Approximate values from a learned model for possibly hypothetical materials (not simulated directly):

Formula & Space group & System & Theory & Remark & Result \\
\hline
Y12Ir8Ru3Se & Cmcm & - & ML-DFT (r2SCAN) & - & bare plasma frequency ω$_{pl}$ 3.13 eV \\
amorphous Zr$_{0.88}$Hf$_{0.12}$O$_{0.858}$N$_{0.761}$ & - & - & ML-r2SCAN+rVV10 & a learned potential made the glass & mass density 6.13 g/cm³ \\
interface of β-AlGaO$_3$ with β-Ga$_{1.25}$Al$_{0.75}$O$_3$ (substrate: β-Al$_{0.5}$Ga$_{1.5}$O$_3$(001)) & - & - & an ML model of a dielectric-dependent hybrid+SOC & this method failed a lab check & ΔE$_c$ (second layer relative to the first layer) -0.28 eV \\
Cs1 Ga2 K4 O11 Re1 & Pm, #6 & - & ML-hybrid DFT (HSE06) & - & high-frequency relative permittivity 2.69 \\
As4 Au1 Ga1 Sn6 & P6mm, #183 & - & ML-DFT (r2SCAN) & - & bulk modulus K 55 GPa \\
Fe3Cr(PO4)4 & Pm & - & ML-r2SCAN+U & - & predicted VBM–CBM gap 1.29 eV \\
O12 P2 Sb2 W1 & P1, #1 & - & ML-r2SCAN+U & without LO-TO splitting & maximum zone-center phonon frequency (no LO-TO splitting) 1169 cm^-1 \\
SrRu2O6 & P-31m & (10-12) surface & ML-DFT (r2SCAN) & - & γ$_{surf}$ 0.88 J m⁻² \\
amorphous Al$_{0.54}$Si$_{0.46}$O$_{0.742}$N$_{0.658}$ & - & - & ML-r2SCAN+rVV10 & a learned potential made the glass & mass density 2.98 g/cm³ \\
amorphous Ge81Te15La4 oxide & - & - & ML-r2SCAN+rVV10 & a learned potential made the glass & mass density 4.23 g/cm³ \\
Fm-3m KBr(110) on I-42d CdSiAs2(110) & - & - & ML-r2SCAN+rVV10 & this method failed a lab check & work of separation 0.33 J m⁻² \\
Hf & I4$_1$/amd, #141 & Mn at infinite dilution & ML-DFT (r2SCAN) & - & solution energy referenced to the solute's elemental chemical potential 0.42 eV \\
As2 Ir1 La1 Ni1 & P4/nmm, #129 & - & ML-DFT (r2SCAN) & - & E$_{form}$ -0.94 eV atom⁻¹ \\
F5 O7 Sr5 W1 Y1 & P1, #1 & - & ML-r2SCAN+rVV10 & - & G 45.0 GPa \\
Mn4 Na1 Si3 & P4/mmm, #123 & - & ML-DFT (r2SCAN) & - & E$_{form}$ -0.15 eV atom⁻¹ \\
orthorhombic RbO(001) on a cubic Sc$_2$O$_3$(110) substrate & - & - & ML-r2SCAN+rVV10 & this method failed a lab check & work of separation 0.43 J m⁻² \\
amorphous Sb24Ge18In9Se49 & - & - & ML-DFT (r2SCAN) & a learned potential made the glass & static relative permittivity ε$_r$ 26.2 \\
CaFe2O4-type BaHo$_2$O$_4$ & - & - & ML-r2SCAN+rVV10 & - & average electron effective mass 0.66 m_e \\
Al1 La2 O10 Ta2 Tl1(100) surface & C2/c, #15 & - & ML-DFT (r2SCAN) & - & IP 6.01 eV \\
O4 Si2 Zn1(111) surface & Fd$\bar{3}$m, #227 & from the bulk band edges & ML-DFT (r2SCAN) & - & IP 5.51 eV \\
O7 Rb2 Si2 Zr1 & P2$_1$/m, #11 & - & ML-hybrid DFT (HSE06) & - & predicted VBM–CBM gap 6.36 eV \\
interface between Pd(001) and TiO$_2$(001) (brookite structure) & - & - & ML-r2SCAN+rVV10 & this method failed a lab check & work of separation 1.34 J m⁻² \\
Al4 As1 Fe2 N8 P1(101) surface & I$\bar{4}$2m, #121 & - & ML-DFT (r2SCAN) & - & γ$_{surf}$ 2.07 J m⁻² \\
Co1 Mo1 W1 & I4mm, #107 & - & ML-DFT (r2SCAN) & - & G 119 GPa \\
Al1 Au4 Ba1 In2 & R$\bar{3}$m, #166 & - & ML-DFT (r2SCAN) & - & bare plasma frequency ω$_{pl}$ 5.15 eV \\
As2 Ge1(010) surface & Pmc2$_1$, #26 & - & ML-DFT (r2SCAN) & - & IP 5.37 eV \\
SnBrCl & Pnma & (100) surface, from the bulk band edges & ML-r2SCAN+rVV10 & - & IP 6.34 eV \\
hexagonal Hf(10$\bar{1}$0) on a tetragonal ZnAl$_2$Te$_4$(100) substrate & - & - & ML-r2SCAN+rVV10 & this method failed a lab check & work of separation 1.87 J m⁻² \\
amorphous Si64Al36 oxynitride with 16% N & - & - & ML-r2SCAN with HSE06's shift & a learned potential made the glass; this method failed a lab check & predicted optical band gap E$_g$ from the Tauc plot 5.90 eV \\
Bi2TeO6 & P21/c & Bi migration by the vacancy mechanism, charge: 2, path: the easiest & ML-HSE06 on a learned potential's paths & - & migration energy 1.63 eV \\
Li2 O22 Pr9 & P$\bar{1}$, #2 & - & ML-DFT (r2SCAN) & - & E$_{form}$ -2.71 eV atom⁻¹ \\
Cd1 Cs1 Lu1 Se3 & Cmcm, #63 & - & ML-G0W0 with spin-orbit coupling & - & predicted VBM–CBM gap 3.56 eV \\